YMg (space group Pm-3m), (210) surface by ML-r²SCAN → work function 3.27 eV